# Learned estimates of DFT results for real and hypothetical materials (not calculations)

[ML-r²SCAN] Ba3CaMg2ScZn5 in C2, monoclinic: ΔEf = -0.2 eV atom⁻¹
[ML-r²SCAN] film of RhSn on ZnO(0001): specific interfacial energy = 1.3 J/m2
[ML-r²SCAN] Hf3V on an a-HfO2 substrate, interfacial oxygen 7 nm⁻² (remark: a learned potential made the glass; this method failed a lab check): eWF = 3.5 eV
[ML-r2SCAN+rVV10] Cu3Au(110) [Pm-3m]/Mg2NF(001) [I4_1/amd] (remark: this method failed a lab check): work of separation (WoS) = 1.5 J/m2
[ML-r²SCAN] RbSc3Mn4Se12 in P2_1/c, monoclinic: incompressibility = 29 GPa
[ML-r²SCAN] C15H19NO3S in P-1, triclinic: r2SCAN high-frequency relative permittivity = 2.7
[ML-r2SCAN+rVV10 with HSE06 band edges] Cd3ZnTe4 in I-42m, Ga on Zn's site (remark: further charges may be stable): (-/0) defect level above the top of the valence band = 1.7 eV
[ML-r2SCAN+rVV10] I-42m Zr3GeO8(101) on Pmc21 ScAlN2(010) [wurtzite (10-10)], fit 3 (remark: this method failed a lab check): work of separation (WoS) = 2.5 J/m2